Estimated by a model fitted to DFT

According to estimated HSE06, P incorporated on the O sublattice next to Ca incorporated on the Y sublattice in cubic O3Y2 (remark: shallow levels aren't counted) has an E(1-/2-) - E_VBM of 3.2 eV.

At the estimated HSE06 level, Nb incorporated on the Sc sublattice next to Ag incorporated on the Sc sublattice in bixbyite O3Sc2 (remark: shallow levels aren't counted) shows an acceptor ionization energy (0/1-) of 4.28 eV.

At the ML-HSE06 level, W incorporated on the Zr sublattice next to Cl incorporated on the O sublattice in monoclinic O2Zr (remark: shallow levels aren't counted) shows an E(2+/1+) - E_VBM of 3.18 eV.

At the ML-predicted HSE06 level, Fe incorporated on the B sublattice next to C incorporated on the B sublattice in hexagonal BN (remark: shallow levels aren't counted) shows an E(1+/0) - E_VBM of 2.06 eV.

According to estimated HSE06, vanadium in an interstitial position next to C in an interstitial position in N2OSi2 [Cmc2_1, #36] (remark: shallow levels aren't counted) has an E(1+/0) - E_VBM of 3.64 eV.

According to estimated HSE06, Sc incorporated on the Hf sublattice next to Cd incorporated on the Hf sublattice in monoclinic HfO2 [P2_1/c, #14] (remark: shallow levels aren't counted) has an acceptor ionization energy (0/1-) of 0.86 eV.

At the estimated HSE06 level, Li in an interstitial position next to Na incorporated on the W sublattice in tungstenite (S2W) [P6_3/mmc, #194] (remark: shallow levels aren't counted) shows an E(1-/2-) - E_VBM of 0.48 eV.

At the estimated HSE06 level, a vacancy on the Si sublattice next to Hf incorporated on the Si sublattice in beta-N4Si3 [P6_3/m, #176] (remark: shallow levels aren't counted) shows an E(1-/2-) - E_VBM of 1.83 eV.

At the ML-HSE06 level, Mn incorporated on the Si sublattice next to Au incorporated on the C sublattice in 4H-CSi (remark: shallow levels aren't counted) shows an E(1+/0) - E_VBM of 0.83 eV.

At the ML-predicted HSE06 level, Se incorporated on the O sublattice next to I incorporated on the O sublattice in α-quartz O2Si (remark: shallow levels aren't counted) shows an E(1+/0) - E_VBM of 5.87 eV.

At the ML-predicted HSE06 level, vanadium in an interstitial position next to Mn incorporated on the Ga sublattice in monoclinic Ga2O3 (remark: shallow levels aren't counted) shows an E(1+/0) - E_VBM of 3.66 eV.

At the ML-estimated HSE06 level, Al on Ga's site next to interstitial F in zinc-blende GaAs [F-43m] (remark: shallow levels aren't counted) shows an E(1+/1-) - E_VBM of 0.22 eV.

At the ML-HSE06 level, an O-on-Al antisite defect next to Cd incorporated on the Al sublattice in theta-Al2O3 (remark: shallow levels aren't counted) shows an E(2-/3-) - E_VBM of 5.23 eV.

At the ML-estimated HSE06 level, H in an interstitial position next to Co in an interstitial position in Si-I (remark: shallow levels aren't counted) shows an E(2+/0) - E_VBM of 0.06 eV.

According to surrogate HSE06, Sn incorporated on the Zn sublattice next to Ga incorporated on the O sublattice in wurtzite OZn [P6_3mc, #186] (remark: shallow levels aren't counted) has an E(3+/1+) - E_VBM of 0.68 eV.

According to surrogate HSE06, Ti incorporated on the Hf sublattice next to N incorporated on the O sublattice in hafnon (HfO4Si) (remark: shallow levels aren't counted) has an acceptor ionization energy (0/1-) of 2.44 eV.